These calculated values have been blurred a little, so none is exact

According to approximate HSE06 hybrid DFT, a vacancy next to substitutional nitrogen in cubic diamond (carbon) has a binding energy E$_b$ (energy cost of separating the pair) for neutral pair from neutral constituents of 4.75 eV. According to approximate HSE06 hybrid DFT, C on O's site next to interstitial H in monoclinic HfO2 in P21/c has a binding energy E$_b$ (energy cost of separating the pair) for $\mathrm{C_{O}}^{2+}$ + $\mathrm{H_{i}}^{1+}$ ⇌ ($\mathrm{C_{O}}$-$\mathrm{H_{i}}$)$^{3+}$ of 0.98 eV. At the approximate HSE06 hybrid DFT level, a substitutional nitrogen impurity at the carbon site next to a substitutional chlorine impurity at the carbon site in 4H-carborundum in P6$_3$mc shows a binding energy E$_b$ (energy cost of separating the pair) for $\mathrm{Cl_{C}}^{1-}$ + $\mathrm{N_{C}}^{1+}$ + e⁻ ⇌ ($\mathrm{Cl_{C}}$-$\mathrm{N_{C}}$)$^{1-}$ of 0.68 eV. According to approximate HSE06 hybrid DFT, an oxygen vacancy next to a substitutional boron impurity at the silicon site in α-quartz silicon(IV) oxide has a binding energy E$_b$ (energy cost of separating the pair) for Fermi level in the middle of the gap of 2.03 eV.